Formula & Theory & Remark & Φm,eff [eV] \\
\hline
crystalline NbZr/SiO₂ interface & ML-r²SCAN & a learned potential made the glass; this method failed a lab check & 3.7 \\
Rh₃Co/HfO₂ interface & ML-r²SCAN & a learned potential made the glass; this method failed a lab check & 4.7 \\